# Learned estimates of DFT results for possibly hypothetical materials

Calculations on In0.6875Ga0.3125As0.75P0.25/Al0.5Ga0.5As0.375Sb0.625 on In0.625Al0.375As(001) with ML-HSE06 + SOC (remark: this method failed a lab check) yield a valence band offset E$_{v}$(first layer) − E$_{v}$(second layer) of -0.3 eV.